# Approximate values from a learned model (not first-principles results)

| compound | space group | method | remark | result |
|---|---|---|---|---|
| I41/amd GdVO4(100) on I-42d AgAlTe2(101) | - | ML-r²SCAN+rVV10 with HSE06 band edges | 4f levels left out | band offset VBM(GdVO4) − VBM(AgAlTe2) -3.64 eV |
| orthorhombic Cs6Au3Sb2P4 | Cmcm | ML-r2SCAN meta-GGA | - | r2SCAN high-frequency relative permittivity 6.73 |